Properties predicted by machine learning for possibly hypothetical materials (not calculations):

SnIrCu in Imma was studied in ML-r²SCAN, where its v_t equals 2.33 km s⁻¹.
SrYbP4 in Pm was studied in ML-r2SCAN+rVV10, where its v_t equals 2.62 km s⁻¹.